Output of a DFT surrogate for materials that may not exist

Within ML-r2SCAN+rVV10, AgUCl6 (space group C2/m) is found to have a hole effective mass of 2.15 m₀.
Ag3KSe2 (space group C2/m, monoclinic) was studied in ML-r2SCAN+rVV10, where its hole effective mass equals 0.65 m₀.
BaCa6O17P4 (space group R-3m, rhombohedral) was studied in ML-DFT-r2SCAN, where its hole effective mass equals 12.0 m₀.
F5LiPt (space group C2/c, monoclinic) was studied in ML-DFT-r2SCAN, where its hole effective mass equals 4.7 m₀.
Within ML-DFT-r2SCAN, Ag2BaO12V4 (space group Cc, monoclinic) is found to have a hole effective mass of 9.7 m₀.
LaFe(BO3)2 (space group R-3) was studied in ML-DFT-r2SCAN, where its hole effective mass equals 2.78 m₀.
Zr2Zn4Hg2SeS9 (space group P21/c) was studied in ML-r2SCAN+rVV10, where its hole effective mass equals 0.97 m₀.
GeMnO6Pb2 (space group R-3m, rhombohedral) was studied in ML-r2SCAN+U, where its hole effective mass equals 1.98 m₀.
Within ML-DFT-r2SCAN, AgCu2NbSe4 (space group P21/c, monoclinic) is found to have a hole effective mass of 1.03 m₀.
Within ML-r2SCAN+rVV10, Ge8H10O4 (space group C222) is found to have a hole effective mass of 1.24 m₀.
Within ML-DFT-r2SCAN, SrCa3F8 (space group Pm-3m) is found to have a hole effective mass of 3.06 m₀.
Cs3Li9Te4Se2 (space group C2/m) was studied in ML-DFT-r2SCAN, where its hole effective mass equals 0.97 m₀.